A fitted model's guesses for materials that may not exist

compound & theory & remark & result \\
\hline
glassy silicon strontium oxide (Sr/(Si+Sr) = 0.43) & ML-r²SCAN & a learned potential made the glass & estimated gap with tail states 4.28 eV \\
glassy Se-As-Sb (9 at.% As and 6 at.% Sb, balance Se) & ML-r²SCAN+D3 & a learned potential made the glass & estimated gap without tail states 1.46 eV \\
glassy aluminum silicon yttrium oxide (Si/(Al+Si+Y) = 0.34, Y/(Al+Si+Y) = 0.29) & ML-r²SCAN & a learned potential made the glass & estimated gap with tail states 4.53 eV \\
amorphous Ge20As5S75 & ML-HSE & a learned potential made the glass & estimated gap without tail states 3.16 eV \\